According to ML-r²SCAN+rVV10, Na16MgNb2GeO16 [R3c, rhombohedral] has a bulk modulus of 66 GPa.

According to ML-r2SCAN meta-GGA, the (0001) surface of Y2AuAl6Si4 [R-3m] has a workfunction of 4.12 eV.

At the ML-r2SCAN meta-GGA level, HfNb3CuS7 [P4/mmm, tetragonal] shows a rigidity modulus of 53 GPa.

At the ML-PBE0 level, Y5AlHf6O21 [C2] (remark: without LO-TO splitting) shows a top zone-centre optical mode of 769 cm^-1.

At the ML-r2SCAN meta-GGA level, HfPt4Al8 [I4/mmm] shows an unscreened plasma frequency of 4.20 eV.

According to ML-r²SCAN+rVV10, a lead(001) coating on O-ended PtCoO2(01−11) (remark: this method failed a lab check) has a work of separation (WoS) of 1.53 J m⁻².

According to ML-HSE06 hybrid DFT, a Br_Se center in B3AsSe2 [P-3m1, trigonal] (remark: further charges may be stable) has a (+/0) defect level above the top of the valence band of 1.29 eV.

According to ML-r2SCAN meta-GGA, Cr4Fe4SnRh3 [I4/mcm, tetragonal] has a rigidity modulus of 71 GPa.

According to ML-r²SCAN+rVV10 with HSE06 band edges, Al on Sn's site in BaAu2SnS4 [C2221] (remark: further charges may be stable) has a (0/-) defect level above the top of the valence band of 0.03 eV.

At the ML-r²SCAN+rVV10 with HSE06 band edges level, 1L-InSe supported on Ti3C2Cl2 (remark: this method failed a lab check) shows an n-SBH of 0.56 eV.

According to ML-r2SCAN meta-GGA, a neutral V_Ag center in Ca7LaSc24Ag28Au4 [Pmm2, orthorhombic] (Ag-rich growth conditions) has an energy of formation of 0.91 eV.

At the ML model of a dielectric-dependent hybrid + SOC level, LaScO3/PbTiO3 on SrHfO3(001) (remark: this method failed a lab check) shows a valence-band offset (first layer minus the second layer) of -1.10 eV.

At the ML-r²SCAN+rVV10 level, cubic LaZn(110)/rhombohedral AgScO2(01-12) (remark: this method failed a lab check) shows a work of interfacial separation of 1.96 J m⁻².

According to ML-r²SCAN+rVV10, two-layer TaRuS4 (remark: this method failed a lab check) has an interlayer separation energy of 0.364 J m⁻².

At the ML-DFT (PBEsol) level, LaNi2GeSb [P4/nmm, tetragonal] shows a bulk modulus of 118 GPa.

According to ML-r²SCAN+rVV10 with HSE06 band edges, a Ge_i center in Al16SiGe7Se8 [C2/c, monoclinic] (remark: further charges may be stable) has a (+/0) defect level above the top of the valence band of 0.91 eV.